Estimated by a model fitted to DFT

{"formula": "monoclinic Ga2O3", "case": "complex of In replacing a Ga atom and Ta on the Ga site", "xc": "estimated HSE06", "binding energy of the complex formed via In_Ga(0) + Ta_Ga(+1) → In_Ga–Ta_Ga(+1) [eV]": 0.04}
{"formula": "monoclinic ZrO2", "sg": "P21/c", "case": "complex of C substituting for O and a K atom at an interstitial site", "xc": "estimated HSE06", "energy released by the reaction C_O(-2) + K_i(+1) → C_O–K_i(-1) [eV]": 0.68}
{"formula": "bixbyite In2O3", "case": "Mo occupying one In site in the first coordination shell of an extra K atom between lattice sites", "xc": "ML-estimated HSE06", "defect-pair binding energy for Mo_In(+1) + K_i(+1) → Mo_In–K_i(+2) [eV]": -0.3}
{"formula": "polar orthorhombic HfO2", "case": "C on O's site next to Li on Hf's site", "xc": "estimated HSE06", "energy gain upon C_O(+3) + Li_Hf(-3) → C_O–Li_Hf(0) [eV]": 3.44}
{"formula": "β-Si3N4", "case": "Li_i interstitial next to interstitial N", "xc": "surrogate HSE06", "pair binding energy (Li_i(+1) + N_i(-1) → Li_i–N_i(0)) [eV]": 1.7}
{"formula": "rutile TiO2", "case": "Al on Ti's site next to W on Ti's site", "xc": "ML-predicted HSE06", "binding energy for all-neutral constituents [eV]": 2.9}
{"formula": "wurtzite AlN", "sg": "P63mc", "case": "Al at a site normally held by N in the first coordination shell of a single C atom replacing N", "xc": "estimated HSE06", "binding energy (Fermi level at the conduction band's bottom) [eV]": -0.53}
{"formula": "zinc-blende GaAs", "case": "nearest-neighbour pair of Li substituting for Ga and Cu substituting for Ga", "xc": "ML-predicted HSE06", "fixed-charge binding energy for Cu_Ga(-1) + Li_Ga(-2) → Cu_Ga–Li_Ga(-3) [eV]": -0.38}